# Approximate values from a learned model for materials that may not exist (not calculations)

Compound & Symmetry & System & Theory & Result \\
\hline
orthorhombic In2La2SrSe7 & Pbam & - & ML-r2SCAN+rVV10 & 44 component of the elastic stiffness tensor in Voigt notation 26.4 GPa \\
monoclinic AlMo2V2 & C2/m & - & ML-r2SCAN & interband part of Im ε(ω) at a photon energy of 2 eV 29.8 \\
La2Nb3Ga2Ag3Sn6 & P63/mmc & - & ML-r2SCAN & Im(ε) at 633 nm 21.4 \\
MgSn(SO4)2 & P-3m1 & - & ML-HSE06 & predicted E_g^dir (with SOC) 5.19 eV \\
orthorhombic GaLuZnS4 & Cmcm & (110) surface plane, from the bulk band edges & ML-HSE06 & E_vac − E_CBM 4.26 eV \\
W(110)/HfSi2(101) interface & - & - & ML-r2SCAN+rVV10 & interfacial distance 1.83 Å \\
tetragonal Zn3Ir4Ba2Ge & P-4m2 & - & ML-r2SCAN & visible transmittance T_vis at a film thickness of 10 nm 22.6 % \\
orthorhombic AlSr3As3 & Pnma & at 300 K & ML-r2SCAN & lattice thermal diffusivity α_L 1.34 mm²/s \\
tetragonal V2CrO4 & I41/a & (110) surface plane & ML-r2SCAN+U & filled surface-state position with respect to the VB maximum 0.190 eV \\
cubic Be4RuV & F-43m & - & ML-r2SCAN & DOS at E_F 0.398 per eV per atom \\
orthorhombic SnCrF7 & C2221 & - & ML-r2SCAN+U shifted to the HSE06 gap & E_onset (direct absorption, α = 10/μm) 6.72 eV \\
triclinic LiMnC2O6 & P-1 & at 300 K & ML-r2SCAN+U & phonon thermal conductivity (κ_ph) 4.8 W/(m·K) \\